compound & theory & remark & work of separation (WoS) [J/m²] \\
\hline
interface between Cd (0001) and bixbyite-type Sc$_{2}$O$_{3}$ (110) & ML-r²SCAN+rVV10 & this method failed a lab check & 0.69 \\
interface between In (101) and MnP-type PtSi (011) & ML-r²SCAN+rVV10 & this method failed a lab check & 1.62 \\
interface between Ni (111) and Ta-terminated ε-Fe2N-type Ta$_{2}$N (0001) & ML-r²SCAN+rVV10 & this method failed a lab check & 5.75 \\
interface between CuZn (110) and Ti-terminated 211 MAX-type Ti$_{2}$AlC (0001) & ML-r²SCAN+rVV10 & this method failed a lab check & 4.09 \\
interface between Sn (100) and aluminium diboride-type YB$_{2}$ (10$\bar{1}$1) & ML-r²SCAN+rVV10 & this method failed a lab check & 1.85 \\
interface between Sb (0001) and baryte-type BaSO$_{4}$ (100) & ML-r²SCAN+rVV10 & this method failed a lab check & 0.23 \\
interface between Ru (0001) and molybdenum disilicide-type WSi$_{2}$ (110) & ML-r²SCAN+rVV10 & this method failed a lab check & 5.19 \\
interface between TiAl (101) and β-NaFeO2-type MgSiN$_{2}$ (100) & ML-r²SCAN+rVV10 & this method failed a lab check & 2.53 \\
interface between CuZn (110) and Ti-terminated 312 MAX-type Ti$_{3}$SiC$_{2}$ (0001) & ML-r²SCAN+rVV10 & this method failed a lab check & 4.02 \\
interface between Cu (111) and β-YF3-type YF$_{3}$ (111) & ML-r²SCAN+rVV10 & this method failed a lab check & 0.54 \\
interface between V (110) and C (0001) (graphite type) & ML-r²SCAN+rVV10 & this method failed a lab check & 1.69 \\
interface between Na (110) and La-terminated X1 oxyorthosilicate-type La$_{2}$SiO$_{5}$ (010) & ML-r²SCAN+rVV10 & this method failed a lab check & 0.57 \\
Ca(001) on Mo-ended SrMoO3(001) (cubic perovskite structure) & ML-r²SCAN+rVV10 & this method failed a lab check & 2.35 \\
interface between Pd (111) and CuAl2-type Ta$_{2}$Si (112) & ML-r²SCAN+rVV10 & this method failed a lab check & 4.83 \\
interface between CoAl (110) and rock salt-type NaF (110) & ML-r²SCAN+rVV10 & this method failed a lab check & 0.63 \\
interface between RuAl (110) and berlinite-type GaPO$_{4}$ (01$\bar{1}$2) & ML-r²SCAN+rVV10 & this method failed a lab check & 1.22 \\
interface between Cr (110) and O-terminated delafossite-type PdCoO$_{2}$ (0001) & ML-r²SCAN+rVV10 & this method failed a lab check & 4.27 \\
interface between Li (110) and FeB-type TiB (210) & ML-r²SCAN+rVV10 & this method failed a lab check & 2.06 \\
interface between CoAl (110) and TiSi-terminated Mn5Si3-type Ti$_{5}$Si$_{3}$ (10$\bar{1}$1) & ML-r²SCAN+rVV10 & this method failed a lab check & 3.41 \\
Mo(110) on C(001) (diamond structure) & ML-r²SCAN+rVV10 & this method failed a lab check & 4.42 \\
interface between Co (0001) and B-terminated aluminium diboride-type HfB$_{2}$ (0001) & ML-r²SCAN+rVV10 & this method failed a lab check & 5.01 \\
interface between Ag (111) and MgB-terminated aluminium diboride-type MgB$_{2}$ (10$\bar{1}$4) & ML-r²SCAN+rVV10 & this method failed a lab check & 1.87 \\
interface between Pt (001) and GeO$_{2}$ (0001) (quartz type) & ML-r²SCAN+rVV10 & this method failed a lab check & 0.46 \\
interface between Ni (111) and Ti-terminated Mn5Si3-type Ti$_{5}$Si$_{3}$ (0001) & ML-r²SCAN+rVV10 & this method failed a lab check & 4.17 \\
Ni(111) on Ti-ended CaTiO3(010) (orthorhombic perovskite structure) & ML-r²SCAN+rVV10 & this method failed a lab check & 1.62 \\
interface between Co (0001) and rhombohedral trifluoride-type AlF$_{3}$ (10$\bar{1}$0) & ML-r²SCAN+rVV10 & this method failed a lab check & 0.26 \\
interface between Os (0001) and olivine-type BeAl$_{2}$O$_{4}$ (101) & ML-r²SCAN+rVV10 & this method failed a lab check & 1.43 \\
NiAl(110) on Nb2O5(111) (B-type pentoxide structure) & ML-r²SCAN+rVV10 & this method failed a lab check & 0.98 \\
interface between Cr (110) and MnP-type PtSi (011) & ML-r²SCAN+rVV10 & this method failed a lab check & 3.48 \\
interface between Au (001) and anti-CdI2-type Nb$_{2}$C (01$\bar{1}$1) & ML-r²SCAN+rVV10 & this method failed a lab check & 3.18 \\
interface between Co (0001) and BN (0001) (layered boron nitride type) & ML-r²SCAN+rVV10 & this method failed a lab check & 0.46 \\
interface between Fe (110) and orthorhombic perovskite-type LaScO$_{3}$ (100) & ML-r²SCAN+rVV10 & this method failed a lab check & 1.80 \\